Estimates, from a fitted model

# ML-estimated Debye θ [K]; ML-estimated modulus of elasticity [GPa]; ML-estimated formation enthalpy [eV atom⁻¹]; ML-estimated shear modulus [GPa]
K2BiAg0.02Au0.98, 120 20 -0.42 7.7
InCoPt [F-43m, cubic], 230 130 -0.27 48
Cu1.2Pt0.8 [Pm-3m, cubic], 310 170 -0.11 64
Cu2.81Ag0.19SbSe4, 230 56 -0.22 22
Mn2.15Ir4.92N0.08B2 [P4/mbm, tetragonal], 300 270 -0.34 110
BaP2Pd2, 260 100 -0.9 38
GaGeSe3, 200 48 -0.54 19
Sr0.94Ba0.06BeH4O4, 430 64 -2.0 26
ZrNb2Te, 290 170 -0.50 65
Cd3Sc6ZnSe13, 230 60 -1.5 22
Zr2InSbN2, 300 130 -1.1 53
Nb2GeZr3, 290 160 -0.46 61
Ta4SnSB2 [I4/mcm], 380 290 -0.71 120
Na0.6Co0.97Cu0.03O2, 370 90 -1.4 34
BaCoGe3, 300 110 -0.44 42
Mo0.94Re0.06 [Im-3m, cubic], 450 340 -0.01 130
Sr0.7Ca0.3MnO3, 550 220 -2.6 90
Al3CoFeEu, 370 140 -0.40 57
Li4Zn, 280 17 -0.08 7.0
HfRh2, 300 240 -0.74 90
Ba5Ga4Bi5, 150 47 -0.76 19
GdCu3(OK)6Cl3, 280 51 -1.9 20
K2Cr3Si3, 310 60 -0.09 25
CeGe2Mo2C, 350 210 -0.47 80
Gd3O6Sb5, 260 80 -2.2 34
Co13Sn8P3, 360 190 -0.26 71
BaGa3Pd, 250 80 -0.63 32
As2NaSi2, 290 55 -0.33 22
La0.8Sr0.2NiC2, 420 170 -0.33 65
MnTbLiTe3, 200 49 -1.2 20
KTaS3, 220 46 -1.3 18
CaCuPb, 230 72 -0.34 29